ML-r2SCAN+U gives Mn3(AlO3)2 (space group Pnnm) (at 300 K) a κ$_L$ (isotopically pure) of 6 W/m·K. ML-DFT (r2SCAN) predicts that Al$_2$YN$_3$ (space group Cc, No. 9) (T/K = 300) has a κ$_L$ (isotopically pure) of 13 W/m·K. ML-DFT (r2SCAN) predicts that BaSr3Sn2 (space group Pmc21) (at 300 K) has a κ$_L$ (isotopically pure) of 0.8 W/m·K. ML-r2SCAN+rVV10 predicts that RbKCs$_4$Sb$_2$ (space group P4$_2$nm, No. 102) (T/K = 300) has a κ$_L$ (isotopically pure) of 0.4 W/m·K. ML-DFT (r2SCAN) predicts that KGe$_3$As$_3$ (space group Pnma, No. 62) has a mean κ$_{lat}$ at room temperature with no phonon–isotope scattering (r2SCAN phonon BTE) of 2.4 W/m·K. ML-DFT (r2SCAN) gives In$_4$RaSe$_7$ (space group P3$_1$, No. 144) (T/K = 300) a κ$_L$ (isotopically pure) of 0.4 W/m·K. ML-DFT (r2SCAN) gives Ho$_4$Ba$_3$O$_9$ (space group F222, No. 22) (T/K = 300) a κ$_L$ (isotopically pure) of 1.7 W/m·K. ML-DFT (r2SCAN) predicts that W$_2$Zn$_2$SrN$_6$ (space group Pmn2$_1$, No. 31) (T/K = 300) has a κ$_L$ (isotopically pure) of 5 W/m·K. ML-DFT (r2SCAN) gives Cs3Ca2TaO6 (space group Fddd) (at 300 K) a κ$_L$ (isotopically pure) of 2.3 W/m·K. ML-r2SCAN+rVV10 predicts that SnCs$_{10}$C$_2$Br$_{10}$ (space group P$\bar{1}$, No. 2) (T/K = 300) has a κ$_L$ (isotopically pure) of 0.28 W/m·K. ML-r2SCAN+rVV10 gives Ga$_6$TeSe$_2$S$_4$ (space group Pmmn, No. 59) a mean κ$_{lat}$ at room temperature with no phonon–isotope scattering (r2SCAN phonon BTE) of 7 W/m·K. ML-DFT (r2SCAN) predicts that CdB$_4$O$_7$ (space group Pmn2$_1$, No. 31) (T/K = 300) has a κ$_L$ (isotopically pure) of 8 W/m·K.